# Machine-learning estimates for possibly hypothetical materials

formula, symmetry, case, functional, remark, result
"junction between In0.1875Al0.125Ga0.6875As0.5P0.5 and Ge, pseudomorphic on InP(001)", -, -, ML-HSE06 + SOC, this method failed a lab check, CBO (second layer relative to the first layer) -0.32 eV
orthorhombic Hf5ZnIn2N6, Amm2, -, ML-PBEsol, -, shear modulus 71 GPa
tetragonal Mn6Ga2C, P4/mmm, -, ML-r2SCAN, -, predicted band gap E_g 0.00 eV
hexagonal ZrPd2, P6222, -, ML-r2SCAN+rVV10, -, bulk elastic modulus 170 GPa
Cu2GeTeSe2, Imm2, "neutral Cu vacancy, Cu-rich", ML-r2SCAN, -, formation enthalpy 0.20 eV
diamond (001)/ScAg4 interface, -, -, ML-r2SCAN with HSE06 band edges, this method failed a lab check, n-type SBH 4.19 eV
Hf3Si2 (100) [P4/mbm]/MgF2 (100) [P42/mnm], -, -, ML-r2SCAN+rVV10 with HSE06 band edges, this method failed a lab check, n-type SBH 1.91 eV
corundum-type thallic oxide, -, -, ML-PBE0, -, formation enthalpy -0.63 eV per atom
Cs2NaI3, P-3m1, "Na migration by the vacancy mechanism, charge: 1, path: the easiest", ML-HSE06 on a learned potential's paths, -, migration energy 0.54 eV
amorphous Te2Se90S8, -, -, ML-r2SCAN+rVV10, a learned potential made the glass, density (d) 4.06 g/cm³
Rh3MnS4, P-3, -, ML-r2SCAN, -, predicted band gap E_g 0.00 eV
cubic Mg3ZnSe4, P-43m, "neutral V_Se center, Se-rich", ML-r2SCAN+rVV10, -, formation enthalpy 4.36 eV